- Cs2PtC2 (P-3m1): ML-DFT-HSE06 high-frequency dielectric constant 5.51
- Ca2MgZnF10 (P-1): ML-r2SCAN+U and HSE06 high-frequency dielectric constant 2.56
- CaGaF5 (C2/c): ML-DFT-HSE06 high-frequency dielectric constant 1.97
- Mg2GeB2O7 (P-421m): ML-DFT-r2SCAN high-frequency dielectric constant 3.04
- Cu2Al2Te3S (C2): ML-DFT-r2SCAN high-frequency dielectric constant 8.1
- Rb2NaScF6 (I4/m): ML-DFT-r2SCAN high-frequency dielectric constant 2.11
- tetragonal zinc orthotitanate: ML-DFT-HSE06 high-frequency dielectric constant 4.38
- KBa2Al2F11 (I4/mmm): ML-DFT-HSE06 high-frequency dielectric constant 2.04